Surrogate-model predictions

- YOF [R-3m], Na_i diffusion, rhombohedral, charge state +1: ML-predicted DFT (r2SCAN) migration barrier 1.93 eV
- CdTe, W_i diffusion, charge state +6: ML-predicted DFT (r2SCAN) migration barrier 1.77 eV